Estimates for ideal, clean interfaces

When the YAlO3 (001)–Pb (111) interface is calculated with ML-estimated r²SCAN+rVV10 (remark: this method failed a lab check: a work of adhesion's change between two substrates), the work of separation W_sep is 0.53 J m-2.
When I-42d CuInSe2(101) on C2/m AlWO4(20-1) is calculated with ML-estimated r²SCAN+rVV10, the work of separation W_sep is 0.7 J m-2.
When In(101) on Sc-ended ScB2(11−21) (aluminium diboride structure) is calculated with ML-estimated r²SCAN+rVV10 (remark: this method has passed no lab check, and failed one on pairs that react), the work of separation W_sep is 1.8 J m-2.
When Be(0001) on ZnTiO3(10−14) (ilmenite structure) is calculated with ML-estimated r²SCAN+rVV10 (remark: this method failed a lab check: a work of adhesion's change between two substrates), the work of separation W_sep is 1.39 J m-2.
We ran ML-estimated r²SCAN+rVV10 on cubic NiAl (111) on a β-BaO2H2 (001) substrate (remark: this method failed a lab check: work of separation) and found that its work of separation W_sep is 1.49 J m-2.
When P6/mmm YSi2(11-20) on P-3m1 SrMg2Sb2(0001) is calculated with ML-estimated r²SCAN+rVV10 (remark: this method failed a lab check: work of separation), the work of separation W_sep is 0.92 J m-2.
We ran ML-estimated r²SCAN+rVV10 on δ-Ni2Si (101) on a trigonal SrGeTeO6 (11-22) substrate (remark: this method failed a lab check: work of separation) and found that its work of separation W_sep is 1.89 J m-2.
When I4/mmm Y2BiO2(101) on Fm-3m Pd(110) is calculated with ML-estimated r²SCAN+rVV10, the work of separation W_sep is 2.41 J m-2.
We ran ML-estimated r²SCAN+rVV10 on TaN (10-10) [P-6m2] on a tetragonal Ba2CaWO6 (112) substrate (remark: this method failed a lab check: work of separation) and found that its work of separation W_sep is 1.47 J m-2.
When I-42d CaGeN2(110) on P-3m1 HfSe2(0001) is calculated with ML-estimated r²SCAN+rVV10, the work of separation W_sep is 0.4 J m-2.
When Pm-3m ZrRu(110) on Pbam Y4C5(110) is calculated with ML-estimated r²SCAN+rVV10, the work of separation W_sep is 2.58 J m-2.
We ran ML-estimated r²SCAN+rVV10 on Pm-3m FeNi3(110) on Fm-3m SrF2(111) (remark: this method failed a lab check: work of separation) and found that its work of separation W_sep is 0.91 J m-2.